Estimated by a model fitted to DFT

| Compound | Theory | Remark | Result |
|---|---|---|---|
| Pd(001)/FeB-structured TiB(210) stack | ML-predicted r2SCAN+rVV10 | this method has passed no lab check, and failed one on pairs that react | interfacial cleavage energy 4.49 J/m^2 |
| Au(100) on XeIF<sub>7</sub>(001) | ML-predicted r2SCAN+rVV10 | this method failed a lab check: work of separation | work of separation (WoS) 0.22 J/m^2 |
| Fd-3m ZnAl2O4(100) on P4/nmm BaZrN2(001) | ML-predicted r2SCAN+rVV10 | - | work of separation (WoS) 1.97 J/m^2 |
| Pb(111) on HfO2(100) (polar orthorhombic hafnia structure) | ML-predicted r2SCAN+rVV10 | this method failed a lab check: a work of adhesion's change between two substrates | interfacial cleavage energy 0.48 J/m^2 |
| Re(0001) on BaTe<sub>3</sub>(101) | ML-predicted r2SCAN+rVV10 | this method failed a lab check: work of separation | work of separation (WoS) 2.02 J/m^2 |
| TiAl(101)/rock salt-structured HfC(110) stack | ML-predicted r2SCAN+rVV10 | this method has passed no lab check, and failed one on pairs that react | interfacial cleavage energy 4.99 J/m^2 |
| I-42m V3S(110) on Fm-3m Au(100) | ML-predicted r2SCAN+rVV10 | - | work of separation (WoS) 2.61 J/m^2 |
| YH<sub>2</sub>(110) on BaCO<sub>3</sub>(101) | ML-predicted r2SCAN+rVV10 | this method failed a lab check: work of separation | work of separation (WoS) 0.98 J/m^2 |
| HfS<sub>2</sub>(0001) on AlN(10-10) | ML-predicted r2SCAN+rVV10 | - | work of separation (WoS) 0.53 J/m^2 |
| HoTe(100) on NbAu<sub>2</sub>(11-20) | ML-predicted r2SCAN+rVV10 | - | work of separation (WoS) 2.09 J/m^2 |
| Nb<sub>3</sub>Pt(110) on hexagonal NbN(10-10) | ML-predicted r2SCAN+rVV10 | - | work of separation (WoS) 4.23 J/m^2 |
| Os(0001) on NbB(010) | ML-predicted r2SCAN+rVV10 | - | work of separation (WoS) 5.43 J/m^2 |